Machine-learning estimates, not calculations

{"formula": "rutile GeO2", "case": "Al occupying one Ge site paired with the Ba-on-Ge substitution at nearest-neighbour distance", "xc": "estimated HSE06", "complex binding energy for total charge 0 [eV]": 0.97}
{"formula": "rhombohedral LaAlO3", "case": "Li on Al's site next to Si on La's site", "xc": "ML-HSE06", "binding energy of the pair in charge state +3 [eV]": 0.85}
{"formula": "β-Ga2O3", "case": "one W atom in place of a host Ga atom directly beside C on the O sublattice", "xc": "ML-HSE06", "Fermi-level-dependent binding energy at mid-gap [eV]": 0.01}
{"formula": "zinc-blende GaAs", "case": "Ti substituting for Ga next to a Cu atom at an interstitial site", "xc": "estimated HSE06", "Fermi-level-dependent binding energy at the valence band's top [eV]": -0.12}
{"formula": "4H-SiC", "sg": "P63mc", "case": "nearest-neighbor pair of a F interstitial and a Re atom occupying a C site", "xc": "estimated HSE06", "binding energy at E_F = the conduction band's bottom [eV]": 0.75}
{"formula": "silicon", "case": "chromium interstitial next to a copper atom at an interstitial site", "xc": "ML-estimated HSE06", "binding energy (positive if they attract) (between neutral defects) [eV]": 0.66}
{"formula": "zincite (ZnO)", "case": "C at a site normally held by O in the first coordination shell of an interstitial F atom", "xc": "ML-estimated HSE06", "energy released by the reaction C_O(+4) + F_i(+1) → C_O–F_i(+5) [eV]": 3.47}
{"formula": "corundum (aluminum oxide)", "case": "Co interstitial defect paired with a vanadium interstitial defect", "xc": "estimated HSE06", "association energy for (Co_i–vanadium_i)′′ formed from Co_i′ + vanadium_i′ (energy cost of separating the pair) [eV]": 1.13}
{"formula": "rutile SnO2", "sg": "P42/mnm", "case": "vacancy left by a missing Sn atom adjacent to Si substituting for Sn", "xc": "ML-estimated HSE06", "fixed-charge binding energy (q = -1) [eV]": 1.06}
{"formula": "sinoite (Si2N2O)", "case": "F on N's site next to K on Si's site", "xc": "surrogate HSE06", "fixed-charge binding energy (q = 0) [eV]": 4.6}
{"formula": "wurtzite BeO", "case": "C on O's site next to interstitial Co", "xc": "ML-HSE06", "binding energy (positive if they attract) (C_O(+2) + Co_i(+2) → C_O–Co_i(+4)) [eV]": -0.85}
{"formula": "rock-salt MgO", "case": "nearest-neighbour configuration of Sc substituting for Mg and one N atom in an interstitial position", "xc": "surrogate HSE06", "fixed-charge binding energy (q = -1) [eV]": 0.7}
{"formula": "zinc-blende AlAs", "sg": "F-43m", "case": "single O atom replacing As immediately neighbouring a vacancy left by a missing Al atom", "xc": "estimated HSE06", "binding energy (positive if they attract) (O_As(0) + v_Al(-2) → O_As–v_Al(-2)) [eV]": 2.28}
{"formula": "In0.5Ga0.5As, with In and Ga in alternate (001) planes (the real alloy is mostly random)", "case": "Al occupying one Ga site next to B occupying one In site", "xc": "ML-predicted HSE06", "binding energy evaluated at the valence band's top [eV]": 0.01}
{"formula": "cubic Y2O3", "sg": "Ia-3", "case": "Zr on Y's site next to interstitial Na", "xc": "ML-HSE06", "binding energy (positive if they attract) (Zr_Y(-1) + Na_i(0) → Zr_Y–Na_i(-1)) [eV]": 0.4}
{"formula": "cubic Sc2O3", "sg": "Ia-3", "case": "substitutional Mg on the Sc site as a nearest neighbour of Ta on the Sc sublattice", "xc": "ML-HSE06", "complex binding energy for total charge 0 [eV]": 0.36}
{"formula": "monoclinic HfO2", "case": "Co_i defect directly beside the N-on-O substitution", "xc": "ML-HSE06", "binding energy (positive if they attract) (N_O(+5) + Co_i(+3) → N_O–Co_i(+8)) [eV]": -2.35}
{"formula": "germanium", "case": "interstitial Fe atom adjacent to the Sb-on-Ge substitution", "xc": "ML-estimated HSE06", "binding energy for Sb_Ge(+1) + Fe_i(0) → Sb_Ge–Fe_i(+1) [eV]": 0.02}
{"formula": "ceria (CeO2)", "sg": "Fm-3m", "case": "As on O's site next to B on Ce's site", "xc": "ML-estimated HSE06", "binding energy, neutral complex from neutral partners [eV]": 3.55}
{"formula": "wurtzite GaN", "sg": "P63mc", "case": "one O atom in an interstitial position adjacent to the F_i defect", "xc": "ML-predicted HSE06", "pair binding energy for a Fermi level at the valence band's top [eV]": 0.92}
{"formula": "monoclinic ZrO2", "case": "nearest-neighbor pair of a phosphorus atom occupying an oxygen site and chlorine in place of one oxygen atom", "xc": "ML-estimated HSE06", "binding energy associated with Cl_O(-1) + P_O(-1) → Cl_O–P_O(-2) [eV]": 0.42}
{"formula": "α-quartz SiO2", "sg": "P3221", "case": "B on Si's site next to interstitial vanadium (V, which isn't a vacancy)", "xc": "ML-predicted hybrid DFT (HSE06)", "binding energy for E_F at the CBM (positive = bound) [eV]": -0.39}
{"formula": "sphalerite ZnSe", "case": "Sb on Zn's site next to a vacancy of Se", "xc": "estimated HSE06", "pair binding energy at total charge +3 [eV]": -0.57}
{"formula": "hexagonal La2O3", "case": "Hf on La's site next to Sn on La's site", "xc": "ML-predicted HSE06", "energy lowering upon pairing, Hf_La(+1) + Sn_La(+1) → Hf_La–Sn_La(+2) [eV]": 0.28}